Machine-learning estimates, not calculations

[surrogate r2SCAN+rVV10] Pm-3n V3Ge(110) on I222 Ag2BaSnS4(001) (remark: this method failed a lab check: work of separation): work of separation = 3.2 J/m²
[surrogate r2SCAN+rVV10] Tc(0001) on a LaTe(100) substrate: work of separation = 2.07 J/m²
[surrogate r2SCAN+rVV10] Pnma Pd3B(001) on I-42d ZnGeAs2(100) (remark: this method failed a lab check: work of separation): work of separation = 1.95 J/m²
[surrogate r2SCAN+rVV10] Ca3Ti2O7(100) on a HfSe3(101) substrate: work of separation = 0.48 J/m²